Estimates for ideal, clean interfaces

According to surrogate r2SCAN+rVV10, P6322 Ni3N(0001) on R-3 CrGeTe3(0001) (remark: this method failed a lab check: work of separation) has a work of separation of 1.67 J/m².
According to surrogate r2SCAN+rVV10, a cubic Co2MnSi (111)/cubic ZnSe (111)A junction (remark: this method failed a lab check: work of separation) has a work of separation of 1.99 J/m².
According to surrogate r2SCAN+rVV10, an orthorhombic W2C (010)/orthorhombic SrSi6N8 (010) junction (remark: this method failed a lab check: work of separation) has a work of separation of 2.98 J/m².
According to surrogate r2SCAN+rVV10, a tetragonal W5Si3 (110)/rhombohedral RbTbSe2 (10-11) junction (remark: this method failed a lab check: work of separation) has a work of separation of 1.15 J/m².
According to surrogate r2SCAN+rVV10, a B2 ErMg (100)/cubic YSe (100) junction has a work of separation of 1.46 J/m².
At the surrogate r2SCAN+rVV10 level, a cubic NiAl (110)/cubic ScS (100) junction shows a work of separation of 1.45 J/m².
At the surrogate r2SCAN+rVV10 level, a hexagonal TaSi2 (10-10)/hexagonal La (0001) junction shows a work of separation of 3.05 J/m².
At the surrogate r2SCAN+rVV10 level, a cubic SrHg (111)/trigonal CaMg2Sb2 (0001) junction (remark: this method failed a lab check: work of separation) shows a work of separation of 0.94 J/m².
At the surrogate r2SCAN+rVV10 level, a fluorite-type PtIn2 (111)/cubic GaSb (111)B junction (remark: this method failed a lab check: work of separation) shows a work of separation of 1.26 J/m².
At the surrogate r2SCAN+rVV10 level, a tetragonal PrOBr (001)/zinc-blende ZnTe (110) junction shows a work of separation of 0.24 J/m².
According to surrogate r2SCAN+rVV10, a hexagonal Si3N4 (10-10)/tetragonal CaHCl (001) junction has a work of separation of 0.44 J/m².
At the surrogate r2SCAN+rVV10 level, a cubic AgBr (110)/cubic HfPdSn (110) junction shows a work of separation of 1.57 J/m².
At the surrogate r2SCAN+rVV10 level, a fcc Cu (111)/L12 ScRh3 (111) junction shows a work of separation of 3.58 J/m².
According to surrogate r2SCAN+rVV10, a tetragonal TiAlN2 (001) [rock salt (100)]/rhombohedral NaHoS2 (0001) junction (remark: this method failed a lab check: work of separation) has a work of separation of 0.72 J/m².
According to surrogate r2SCAN+rVV10, a sulvanite-type Cu3VSe4 (100)/orthorhombic CoAsS (010) junction has a work of separation of 0.93 J/m².
According to surrogate r2SCAN+rVV10, CuZn(110) on VB(101) (CrB structure) (remark: this method has passed no lab check, and failed one on pairs that react) has a work of separation of 3.22 J/m².
At the surrogate r2SCAN+rVV10 level, Pb(111) on BeAl2O4(101) (olivine structure) (remark: this method failed a lab check: a work of adhesion's change between two substrates) shows a work of separation of 0.68 J/m².
According to surrogate r2SCAN+rVV10, a tetragonal ZnGeAs2 (100)/tetragonal ThOS (001) junction has a work of separation of 0.51 J/m².
At the surrogate r2SCAN+rVV10 level, Fm-3m TiC(100) on Fddd InOF(011) (remark: this method failed a lab check: work of separation) shows a work of separation of 1.44 J/m².
According to surrogate r2SCAN+rVV10, a B2 VTc (100)/cubic GaSb (110) junction (remark: this method failed a lab check: work of separation) has a work of separation of 3.01 J/m².
At the surrogate r2SCAN+rVV10 level, a fcc Pd (100)/cubic CsAu (110) junction (remark: this method failed a lab check: work of separation) shows a work of separation of 1.52 J/m².
At the surrogate r2SCAN+rVV10 level, an orthorhombic AuSn4 (001)/tetragonal AgInSe2 (101) junction (remark: this method failed a lab check: work of separation) shows a work of separation of 0.57 J/m².
At the surrogate r2SCAN+rVV10 level, a trigonal Sb2Te (0001)/B2 HoRh (111) junction shows a work of separation of 2.24 J/m².
According to surrogate r2SCAN+rVV10, a tetragonal SrGa4 (101)/tetragonal Ag2BaGeS4 (110) junction (remark: this method failed a lab check: work of separation) has a work of separation of 1.54 J/m².
According to surrogate r2SCAN+rVV10, a tetragonal Ir3Si (001)/scheelite CaWO4 (001) junction (remark: this method failed a lab check: work of separation) has a work of separation of 1.11 J/m².
At the surrogate r2SCAN+rVV10 level, a cubic ZrN (100)/bcc Ta (111) junction shows a work of separation of 3.25 J/m².
At the surrogate r2SCAN+rVV10 level, CuZn (110) deposited on LaGaO3 (010) (orthorhombic perovskite structure) (remark: this method failed a lab check: a work of adhesion's change between two substrates) shows a work of separation of 1.77 J/m².
According to surrogate r2SCAN+rVV10, CoAl (110) deposited on MoN (0001) (δ-MoN structure) (remark: this method has passed no lab check, and failed one on pairs that react) has a work of separation of 3.46 J/m².
According to surrogate r2SCAN+rVV10, a cubic CoGa (111)/orthorhombic PtF4 (010) junction (remark: this method failed a lab check: work of separation) has a work of separation of 3.06 J/m².
According to surrogate r2SCAN+rVV10, a tetragonal Mo2B (211)/cubic Laves phase PrPt2 (110) junction has a work of separation of 3.65 J/m².
At the surrogate r2SCAN+rVV10 level, a hexagonal MgB2 (10-11)/hexagonal Co (10-11) junction shows a work of separation of 3.52 J/m².
At the surrogate r2SCAN+rVV10 level, Cmcm CaSO4(010) on Pnma Sr3GeO(010) shows a work of separation of 1.08 J/m².